Learned estimates of DFT results for known or invented materials

When Li$_{2}$PtO$_{2}$ (space group Immm) (at 300 K) is calculated with ML-DFT-r2SCAN, the lattice thermal conductivity κ$_{L}$ for 100 nm grains is 11.8 W/mK.
When BaAgScS$_{3}$ (space group Cmcm) is calculated with ML-DFT-r2SCAN, the c-axis electron effective mass is 1.69 m_0.
When a cerium substitutional on germanium in germanium disulfide (space group Fdd2) is calculated with ML-DD-RSH-CAM (remark: further charges may be stable), the acceptor level (0/-) below E$_{c}$ is 1.14 eV.
We ran ML-DFT-r2SCAN on Y$_{2}$Sc$_{3}$Ni$_{2}$ (space group C2/m) and found that its ε$_{2}$^inter(1.5 eV) is 21.2.